Machine-learning estimates, not calculations

Sr₂TiO₄(001) (K2NiF4 type)/W(110) interface
functional: ML-r2SCAN+rVV10
remark: this method failed a lab check: a work of adhesion's change between two substrates
work of separation: 1.44 J/m^2

film of Zr₅Te₄(110) on Nb₃Si₂(100)
functional: ML-r2SCAN+rVV10
work of separation: 1.93 J/m^2

film of IrGe(001) on Sr₂Ru₃O₁₀(101̄)
functional: ML-r2SCAN+rVV10
work of separation: 1.96 J/m^2

film of ZrH₂(101) on Li(110)
functional: ML-r2SCAN+rVV10
work of separation: 1.43 J/m^2

Pnma FeB(110) on I41/amd Mo2N(001)
functional: ML-r2SCAN+rVV10
work of separation: 3.49 J/m^2

film of Ni₃Si(100) on AgCuS(010)
functional: ML-r2SCAN+rVV10
remark: this method failed a lab check: work of separation
work of separation: 3.13 J/m^2

film of Mo(100) on Ta₅N₆(0001)
functional: ML-r2SCAN+rVV10
work of separation: 2.79 J/m^2

Fm-3m Th(110) on F-43m AlAs(110)
functional: ML-r2SCAN+rVV10
remark: this method failed a lab check: work of separation
work of separation: 1.95 J/m^2

film of Cd₂GeAs₄(001) on La₂SiO₅(100)
functional: ML-r2SCAN+rVV10
work of separation: 0.55 J/m^2

film of Ta₂B(101) on Gd₂BiO₂(001)
functional: ML-r2SCAN+rVV10
work of separation: 3.04 J/m^2

film of In(001) on IrSi(101)
functional: ML-r2SCAN+rVV10
work of separation: 1.91 J/m^2

film of Ba₃SnO(110) on trigonal GeO₂(101̄0)
functional: ML-r2SCAN+rVV10
remark: this method failed a lab check: work of separation
work of separation: 2.15 J/m^2

film of Ni₃P(110) on Nb₃Ge(110)
functional: ML-r2SCAN+rVV10
work of separation: 4.3 J/m^2

film of FePt(100) on BiOF(001)
functional: ML-r2SCAN+rVV10
remark: this method failed a lab check: work of separation
work of separation: 0.91 J/m^2

film of Ta₃AlC₂(0001) on VRh₃(100)
functional: ML-r2SCAN+rVV10
work of separation: 5.99 J/m^2

P63/mmc MnSb(10-10) on Pm-3n Nb3Ge(110)
functional: ML-r2SCAN+rVV10
work of separation: 2.88 J/m^2

Mg(0001) on Li2SiO3(100) (lithium metasilicate structure)
functional: ML-r2SCAN+rVV10
remark: this method failed a lab check: a work of adhesion's change between two substrates
work of separation: 0.46 J/m^2

Ti(0001) on NaCl(110) (rock salt structure)
functional: ML-r2SCAN+rVV10
remark: this method failed a lab check: a work of adhesion's change between two substrates
work of separation: 0.87 J/m^2

film of ScGe(001) on PtCoO₂(0001)
functional: ML-r2SCAN+rVV10
work of separation: 5.22 J/m^2

film of Ru₇B₃(0001) on PrMg(100)
functional: ML-r2SCAN+rVV10
work of separation: 4.14 J/m^2

film of VNi₃(001) on GeS(001)
functional: ML-r2SCAN+rVV10
remark: this method failed a lab check: work of separation
work of separation: 2.27 J/m^2

LaPO₄(010) (monazite type)/Pt(001) interface
functional: ML-r2SCAN+rVV10
remark: this method failed a lab check: a work of adhesion's change between two substrates
work of separation: 0.76 J/m^2

film of IrGe(011) on K₂PtS₂(001)
functional: ML-r2SCAN+rVV10
remark: this method failed a lab check: work of separation
work of separation: 0.54 J/m^2

film of Au(100) on ScAl₃(110)
functional: ML-r2SCAN+rVV10
work of separation: 3.3 J/m^2

film of MgB₂(101̄1) on TiRu(100)
functional: ML-r2SCAN+rVV10
work of separation: 4.11 J/m^2

P4/mmm FePt(001) on R-3m Sr3V2O8(0001)
functional: ML-r2SCAN+rVV10
remark: this method failed a lab check: work of separation
work of separation: 0.96 J/m^2

film of ZrRu(100) on Pt₅Se₄(001)
functional: ML-r2SCAN+rVV10
work of separation: 3.35 J/m^2

film of LaRh(010) on GaAs(110)
functional: ML-r2SCAN+rVV10
remark: this method failed a lab check: work of separation
work of separation: 1.37 J/m^2

film of BAs(110) on SrCaGe(100)
functional: ML-r2SCAN+rVV10
work of separation: 0.91 J/m^2

film of Y₅Si₃(101̄0) on CaSe(100)
functional: ML-r2SCAN+rVV10
remark: this method failed a lab check: work of separation
work of separation: 0.97 J/m^2

film of CaGeN₂(001) on Bi₂GeO₅(100)
functional: ML-r2SCAN+rVV10
work of separation: 2.84 J/m^2

film of PdTe₂(0001) on Lu(0001)
functional: ML-r2SCAN+rVV10
work of separation: 2.58 J/m^2